Rough figures, taken from calculations and perturbed at random

approximate HSE06 run on monoclinic ZrO2 (P21/c), N replacing an O atom paired with a Ta atom occupying a Zr site (remark: N_O–Ta_Zr(+8) may not be converged; N_O–Ta_Zr(+6) may not be converged) finished: transition level below conduction band (+8/+6) = 4.76 eV
approximate HSE06 run on β-Si3N4, nearest-neighbor pair of a V_Si vacancy and phosphorus at a silicon site (remark: the host may rearrange around P_Si–v_Si(-2); P_Si–v_Si can rearrange into a lower defect) finished: depth of the -2/-3 level below the CBM = 2.79 eV
approximate HSE06 run on Cu2O (Pn-3m), Na on Cu's site next to interstitial H (remark: Na_Cu–H_i(-1) is lower with its parts further apart) finished: ε(0/-1) measured down from the conduction band edge = 0.48 eV
approximate HSE06 run on monoclinic Ga2O3, first-neighbour pair formed by Fe on the Ga sublattice and Zn at a site normally held by Ga finished: 0/-1 thermodynamic level below the CBM = 2.76 eV